{"compound": "InGaP (In fraction 0.6875)/In0.25Al0.625Ga0.125As0.375Sb0.625 heterojunction on a (001) GaAs substrate", "method": "ML-HSE06 + SOC", "remark": "this method failed a lab check", "valence-band offset (first layer minus the second layer) [eV]": -1.03}
{"compound": "AlAsSb (Sb fraction 0.1875)/Al0.875Ga0.125P0.625Sb0.375 heterojunction on a (001) AlAs substrate", "method": "ML-HSE06 + SOC", "remark": "this method failed a lab check", "valence-band offset (first layer minus the second layer) [eV]": -0.17}
{"compound": "ZnSTe (Te fraction 0.6875)/InAlAs (In fraction 0.6875) heterojunction on a (001) GaAs substrate", "method": "ML-HSE06 + SOC", "remark": "this method failed a lab check", "valence-band offset (first layer minus the second layer) [eV]": -0.10}
{"compound": "InAlAs (In fraction 0.3125)/InAlAs (In fraction 0.4375) heterojunction on a (110) In0.3125Ga0.6875As substrate", "method": "ML-HSE06 + SOC", "remark": "this method failed a lab check", "valence-band offset (first layer minus the second layer) [eV]": -0.09}